# Estimates from a network trained on simulations for real and hypothetical materials

Crystal  Space group  Case  Method  Remark  Ionization potential (IP) [eV]
(01-12)-oriented Na4RaSb2 surface  R-3m, rhombohedral  from the bulk band edges  ML-r2SCAN  -  2.76
(0 0 1)-oriented BaAu2SrS4 surface  C222_1, orthorhombic  from the bulk band edges  ML-HSE06  -  3.97
Ti2GeO6  Cc  (11-2) surface, from the bulk band edges  ML-HSE06  -  8.97
(0 1 0)-oriented Fe3TeO6 surface  P2_1/c, monoclinic  from the bulk band edges  ML-r2SCAN  -  5.15
(1 0 -2)-oriented Mo(BrO3)2 surface  P2_1, monoclinic  from the bulk band edges  ML-r2SCAN  -  7.81
CdRuO4·H2O  C2/c  (010) surface, from the bulk band edges  ML-HSE06  -  7.20
Cu2SnPdF12  P1  (-111) surface, from the bulk band edges  ML-HSE06  -  10.45
Ca2ZrO4  Pbam  (110) surface, from the bulk band edges  ML-HSE06  -  4.98
ErBiO3  Ibca  (101) surface, from the bulk band edges  ML-HSE06  4f levels left out  5.25
ScCl3  R-3  (11-20) surface, from the bulk band edges  ML-r²SCAN+U+rVV10  -  8.69
(11-23)-oriented Ca2Ti7O16 surface  R-3, rhombohedral  from the bulk band edges  ML-HSE06  -  7.71
(0 1 0)-oriented YFO surface  Pnma, orthorhombic  from the bulk band edges  ML-r²SCAN+U  -  5.95
(0 0 1)-oriented Ca2ZnAl2Si3O12 surface  P-1, triclinic  from the bulk band edges  ML-HSE06  -  7.99
(01-12)-oriented MnWF6 surface  R-3, rhombohedral  from the bulk band edges  ML-HSE06  -  6.97
(1 0 0)-oriented C14H16Ag2F6N6O8Se2 surface  C2/m, monoclinic  from the bulk band edges  ML-r²SCAN+rVV10  -  4.51
(0 0 1)-oriented Ca4As2O surface  I4/mmm, tetragonal  from the bulk band edges  ML-r²SCAN+rVV10  -  3.78